ML-r2SCAN+rVV10 predicts that a-Si$_{0.61}$Ca$_{0.26}$Al$_{0.13}$O$_{1.68}$ (remark: a learned potential made the glass) has an E-modulus of 71 GPa.
ML-r2SCAN+rVV10 predicts that amorphous Si55Ta45 oxynitride with 48% N (remark: a learned potential made the glass) has an E-modulus of 134 GPa.
ML-r2SCAN+rVV10 gives a-Se$_{0.64}$Zr$_{0.19}$Si$_{0.17}$ (remark: a learned potential made the glass) an E-modulus of 24 GPa.
ML-r2SCAN+rVV10 predicts that amorphous Ge14P14Se72 (remark: a learned potential made the glass) has an E-modulus of 14 GPa.
ML-r2SCAN+rVV10 gives a-Se$_{0.41}$Si$_{0.32}$P$_{0.27}$ (remark: a learned potential made the glass) an E-modulus of 24 GPa.
ML-r2SCAN+rVV10 gives a-N-Si-C (24 at.% Si and 11 at.% C, balance N, 2.938 g/cm3) (remark: a learned potential made the glass) an E-modulus of 283 GPa.
ML-r2SCAN+rVV10 predicts that a-Si$_{0.69}$Ge$_{0.31}$O$_x$ (remark: a learned potential made the glass) has an E-modulus of 60 GPa.
ML-r2SCAN+rVV10 gives amorphous hafnium lutetium aluminum oxynitride (Lu/(Hf+Lu+Al) = 0.25, Al/(Hf+Lu+Al) = 0.12, N/(N+O) = 0.5) (remark: a learned potential made the glass) an E-modulus of 151 GPa.
ML-r2SCAN+rVV10 gives Sr$_{0.48}$Sn$_{0.39}$As$_{0.13}$ metallic glass (remark: a learned potential made the glass) an E-modulus of 36 GPa.
ML-r2SCAN+rVV10 gives a-Se$_{0.68}$Te$_{0.17}$Ge$_{0.1}$Sn$_{0.05}$ (remark: a learned potential made the glass) an E-modulus of 15 GPa.
ML-r2SCAN meta-GGA gives a-B$_{0.58}$Mo$_{0.36}$Si$_{0.06}$ (remark: a learned potential made the glass; the modulus is about 15% above a fully relaxed glass's) an E-modulus of 265 GPa.
ML-r2SCAN meta-GGA gives Co$_{0.53}$Nb$_{0.2}$Fe$_{0.15}$Ta$_{0.12}$ metallic glass (remark: a learned potential made the glass; the modulus is about 15% above a fully relaxed glass's) an E-modulus of 154 GPa.
ML-r2SCAN+rVV10 gives amorphous Ge42Fe46As12 (remark: a learned potential made the glass) an E-modulus of 91 GPa.
ML-r2SCAN+rVV10 gives a-B-Si (32 at.% Si, balance B, 1.972 g/cm3) (remark: a learned potential made the glass) an E-modulus of 136 GPa.
ML-r2SCAN+rVV10 gives amorphous La75Sc25 oxide (remark: a learned potential made the glass) an E-modulus of 86 GPa.
ML-r2SCAN+rVV10 predicts that amorphous Fe93Zr7 oxynitride with 49% N (remark: a learned potential made the glass) has an E-modulus of 120 GPa.
ML-r2SCAN+rVV10 gives a-Sr$_{0.6}$Bi$_{0.4}$O$_{1.2}$ (remark: a learned potential made the glass) an E-modulus of 42 GPa.
ML-r2SCAN meta-GGA gives Al$_{0.62}$Ta$_{0.27}$Co$_{0.11}$ metallic glass (remark: a learned potential made the glass; the modulus is about 15% above a fully relaxed glass's) an E-modulus of 148 GPa.
ML-r2SCAN+rVV10 gives a-Mg$_{0.36}$In$_{0.32}$Sn$_{0.32}$O$_{1.48}$ (remark: a learned potential made the glass) an E-modulus of 122 GPa.
ML-r2SCAN+rVV10 predicts that amorphous Hf72Ta21Zr7 oxide (remark: a learned potential made the glass) has an E-modulus of 139 GPa.
ML-r2SCAN+rVV10 predicts that amorphous Si52C39Al9 oxynitride with 55% N (remark: a learned potential made the glass) has an E-modulus of 140 GPa.
ML-r2SCAN+rVV10 predicts that a-Zn$_{0.57}$Ge$_{0.24}$In$_{0.14}$Sn$_{0.05}$O$_{1.36}$ (remark: a learned potential made the glass) has an E-modulus of 91 GPa.
ML-r2SCAN+rVV10 predicts that amorphous hafnium aluminum oxynitride (Al/(Hf+Al) = 0.44, N/(N+O) = 0.26) (remark: a learned potential made the glass) has an E-modulus of 165 GPa.
ML-r2SCAN+rVV10 predicts that a-W$_{0.44}$Se$_{0.29}$Sb$_{0.2}$Te$_{0.07}$ (remark: a learned potential made the glass) has an E-modulus of 59 GPa.
ML-r2SCAN+rVV10 gives a-C$_{0.83}$Sn$_{0.11}$Si$_{0.06}$ (3.176 g/cm3) (remark: a learned potential made the glass) an E-modulus of 445 GPa.
ML-r2SCAN+rVV10 predicts that a-Hf$_{0.69}$Ta$_{0.21}$La$_{0.06}$Si$_{0.04}$O$_{2.08}$ (remark: a learned potential made the glass) has an E-modulus of 129 GPa.
ML-r2SCAN+rVV10 predicts that amorphous Si52Mg48 oxynitride with 21% N (remark: a learned potential made the glass) has an E-modulus of 122 GPa.
ML-r2SCAN meta-GGA predicts that a-P$_{0.39}$Ni$_{0.28}$Zn$_{0.18}$Si$_{0.15}$ (remark: a learned potential made the glass; the modulus is about 15% above a fully relaxed glass's) has an E-modulus of 94 GPa.
ML-r2SCAN+rVV10 predicts that a-Si$_{0.82}$Te$_{0.18}$O$_x$ (remark: a learned potential made the glass) has an E-modulus of 59 GPa.
ML-r2SCAN+rVV10 gives a-La$_{0.75}$Hf$_{0.16}$Ba$_{0.09}$O$_{1.54}$ (remark: a learned potential made the glass) an E-modulus of 78 GPa.
ML-r2SCAN+rVV10 predicts that amorphous Ta76Nb17Al7 oxide (remark: a learned potential made the glass) has an E-modulus of 87 GPa.
ML-r2SCAN+rVV10 predicts that a-La$_{0.62}$Sc$_{0.2}$Al$_{0.18}$O$_x$ (remark: a learned potential made the glass) has an E-modulus of 92 GPa.